Surrogate-model predictions

NiB(111) grown on InBi(001)
functional: ML-estimated r2SCAN+rVV10
interface separation energy: 0.78 J/m2

P213 PtAl(100) on P4/nmm ZrS(001)
functional: ML-estimated r2SCAN+rVV10
interface separation energy: 1.43 J/m2

InSe(0001) [P-6m2] grown on MgO(100)
functional: ML-estimated r2SCAN+rVV10
interface separation energy: 0.29 J/m2

P63/mmc MnBi(10-10) on Cmc21 Mg2PN3(100)
functional: ML-estimated r2SCAN+rVV10
remark: this method failed a lab check: work of separation
interface separation energy: 0.45 J/m2